Surrogate-model predictions

ML-HSE06 run on HfZrO4 [Pc], Ca_Zr-W_Hf pair, an ordered alloy (remark: shallow levels aren't counted) finished: position of the -5/-6 level above the VBM = 5.56 eV
ML-estimated HSE06 run on sapphire (Al2O3), complex of a potassium atom at an interstitial site and a Ni_i interstitial finished: binding energy with pair and constituents neutral = 1.2 eV
ML-estimated HSE06 run on bixbyite In2O3, S on O's site next to Y on In's site finished: Fermi-level-dependent binding energy at mid-gap = 0.01 eV
ML-predicted HSE06 run on cubic BN, In-on-B substitution paired with one As atom in place of a host N atom at nearest-neighbour distance finished: binding energy, neutral complex from neutral partners = -0.79 eV